According to ML-r²SCAN+rVV10, 2L-TiNBr (remark: this method failed a lab check) has a work of separation W_sep of 0.25 J/m^2. At the ML-r²SCAN+rVV10 level, 2L-LuI₃ (remark: this method failed a lab check) shows a work of separation W_sep of 0.18 J/m^2. According to ML-r²SCAN+rVV10, 2L-Ta₄Co₂PdTe₁₂ (remark: this method failed a lab check) has a work of separation W_sep of 0.35 J/m^2. At the ML-r²SCAN+rVV10 level, 2L-MnNiTe₄ (remark: this method failed a lab check) shows a work of separation W_sep of 0.49 J/m^2. According to ML-r²SCAN+rVV10, 2L-Mn₃Se₄ (remark: this method failed a lab check) has a work of separation W_sep of 0.46 J/m^2. According to ML-r²SCAN+rVV10, 2L-CuC₃NH₄I (remark: this method failed a lab check) has a work of separation W_sep of 0.22 J/m^2. According to ML-r²SCAN+rVV10, 2L-Mn₂TiSe₄ (remark: this method failed a lab check) has a work of separation W_sep of 0.36 J/m^2. At the ML-r²SCAN+rVV10 level, 2L-V₃Se₄ (remark: this method failed a lab check) shows a work of separation W_sep of 0.35 J/m^2. At the ML-r²SCAN+rVV10 level, bilayer GeTeSe (remark: this method failed a lab check) shows a work of separation W_sep of 0.29 J/m^2. At the ML-r²SCAN+rVV10 level, bilayer TaZrS2 (remark: this method failed a lab check) shows a work of separation W_sep of 0.49 J/m^2. At the ML-r²SCAN+rVV10 level, 2L-MnSb₂Te₄ (remark: this method failed a lab check) shows a work of separation W_sep of 0.31 J/m^2. According to ML-r²SCAN+rVV10, bilayer AgGa2OH2Br (remark: this method failed a lab check) has a work of separation W_sep of 0.30 J/m^2. According to ML-r²SCAN+rVV10, 2L-CuAlP₂Se₆ (remark: this method failed a lab check) has a work of separation W_sep of 0.27 J/m^2. According to ML-r²SCAN+rVV10, 2L-TaS₄Br (remark: this method failed a lab check) has a work of separation W_sep of 0.25 J/m^2. According to ML-r²SCAN+rVV10, bilayer Bi2SeS2 (remark: this method failed a lab check) has a work of separation W_sep of 0.27 J/m^2. At the ML-r²SCAN+rVV10 level, bilayer NaSeH (remark: this method failed a lab check) shows a work of separation W_sep of 0.26 J/m^2. At the ML-r²SCAN+rVV10 level, 2L-Sb₂Te₂S (remark: this method failed a lab check) shows a work of separation W_sep of 0.31 J/m^2. According to ML-r²SCAN+rVV10, 2L-AsSe₂O₅(OH) (remark: this method failed a lab check) has a work of separation W_sep of 0.25 J/m^2. At the ML-r²SCAN+rVV10 level, 2L-NaTi₂O₄(OH) (remark: this method failed a lab check) shows a work of separation W_sep of 0.50 J/m^2. At the ML-r²SCAN+rVV10 level, 2L-Cd₃Nb₄O₁₀(OH)₂ (remark: this method failed a lab check) shows a work of separation W_sep of 0.53 J/m^2. According to ML-r²SCAN+rVV10, 2L-InBr₃ (remark: this method failed a lab check) has a work of separation W_sep of 0.18 J/m^2. At the ML-r²SCAN+rVV10 level, bilayer Zr5As2S4 (remark: this method failed a lab check) shows a work of separation W_sep of 0.38 J/m^2. At the ML-r²SCAN+rVV10 level, 2L-LaGeI (remark: this method failed a lab check) shows a work of separation W_sep of 0.23 J/m^2. At the ML-r²SCAN+rVV10 level, 2L-CdMn₂O₂Cl₂ (remark: this method failed a lab check) shows a work of separation W_sep of 0.30 J/m^2. At the ML-r²SCAN+rVV10 level, 2L-InGe (remark: this method failed a lab check) shows a work of separation W_sep of 0.35 J/m^2. According to ML-r²SCAN+rVV10, bilayer ZrLaTe6 (remark: this method failed a lab check) has a work of separation W_sep of 0.37 J/m^2. According to ML-r²SCAN+rVV10, 2L-MnI₂ (remark: this method failed a lab check) has a work of separation W_sep of 0.20 J/m^2. At the ML-r²SCAN+rVV10 level, 2L-Ta₂RbF₁₂ (remark: this method failed a lab check) shows a work of separation W_sep of 0.27 J/m^2. At the ML-r²SCAN+rVV10 level, 2L-P₂S₂O (remark: this method failed a lab check) shows a work of separation W_sep of 0.24 J/m^2. According to ML-r²SCAN+rVV10, 2L-Bi₂Te₃ (remark: this method failed a lab check) has a work of separation W_sep of 0.30 J/m^2. According to ML-r²SCAN+rVV10, bilayer CrO(OH)2 (remark: this method failed a lab check) has a work of separation W_sep of 0.87 J/m^2. According to ML-r²SCAN+rVV10, bilayer ThNi2Te3 (remark: this method failed a lab check) has a work of separation W_sep of 0.37 J/m^2.